Values estimated by a neural network for real and hypothetical materials (not calculations).

With ML-r²SCAN with HSE06 band edges, we obtain for N replacing O in Na₁₄Cd₂O₉ [P3̄, no. 147] (remark: further charges may be stable) a transition level above valence band (0/-1) of 2.6 eV.

Calculations on a vanadium-site vacancy in VO(NbO₄) [P4/n, no. 85] with ML-r²SCAN+rVV10 with HSE06 band edges (remark: further charges may be stable) yield a transition level above valence band (0/-1) of 1.6 eV.

With ML-r²SCAN with HSE06 band edges, we obtain for Li replacing Ge in GeCO₃ [Pnma, no. 62] (remark: further charges may be stable) a transition level above valence band (0/-1) of 1.2 eV.

Calculations on Cl on O's site in LaSb3O9 [Cmcm] with ML-r²SCAN with HSE06 band edges (remark: further charges may be stable) yield a transition level above valence band (0/-1) of 3.4 eV.

Calculations on Si replacing Se in Ge₄Se₉ [Pca2₁, no. 29] with ML-HSE (remark: further charges may be stable) yield a transition level above valence band (0/-1) of 1.8 eV.

With ML-DD-RSH-CAM, we obtain for Fe replacing Zn in LaZnAsO [P4/nmm, no. 129] (remark: further charges may be stable) a transition level above valence band (0/-1) of 1.1 eV.

With ML-HSE, we obtain for Rb vacancy in Rb4HfS4 [I-42m] (remark: further charges may be stable) a transition level above valence band (0/-1) of 0.8 eV.

With ML-r²SCAN with HSE06 band edges, we obtain for Li replacing Sr in Sr₂ZnO₃ [Pnma, no. 62] (remark: further charges may be stable) a transition level above valence band (0/-1) of 0.9 eV.